# Values estimated by a neural network for real and hypothetical materials (not calculations)

compound & symmetry & method & estimated electronic band gap [eV] \\
\hline
La15MoO16Se4As8 & Pmm2, No. 25 & ML-r2SCAN & 0.46 \\
intermetallic Ti3V3Pd2 & R32, No. 155 & ML-r2SCAN & 0.00 \\
Cd(C4H4N2)(SCN)2 & P21/m, No. 11 & ML-r2SCAN+D4 & 3.03 \\
RuPoI6 & R-3m, No. 166 & ML-r2SCAN+rVV10 & 0.80 \\
RaTa10SiB24 & P4/mnc, No. 128 & ML-r2SCAN & 0.00 \\
Ba(ClO3)2·H2O & P-1, No. 2 & ML-r2SCAN & 5.97 \\
BaMnSi2O6 & C2221, No. 20 & ML-r2SCAN+U & 3.48 \\
AgCu2TeS & P21/m, No. 11 & ML-r2SCAN & 0.00 \\